Machine-learning estimates, not calculations

Substitutional La on the Zr site and a vacancy left by a missing Zr atom on neighbouring sites in m-ZrO2 was studied in estimated HSE06, where its charge-conserving binding energy for La_Zr(-1) + v_Zr(-2) → La_Zr–v_Zr(-3) equals 0.65 eV.

The As_La-Nb_La pair in hexagonal La2O3 was studied in ML-predicted HSE06, where its binding energy associated with As_La(+2) + Nb_La(+2) → As_La–Nb_La(+4) equals 0.32 eV.

Within surrogate HSE06, a complex of substitutional Sc on the Hf site and B at a site normally held by Si at nearest-neighbour separation in hafnon (HfSiO4) is found to have an energy lowering upon pairing, B_Si(0) + Sc_Hf(-1) → B_Si–Sc_Hf(-1) of 0.2 eV.

Within ML-HSE06, S occupying one O site directly beside Nb occupying one Al site in α-Al2O3 is found to have a fixed-charge binding energy for Nb_Al(+2) + S_O(0) → Nb_Al–S_O(+2) of 0.45 eV.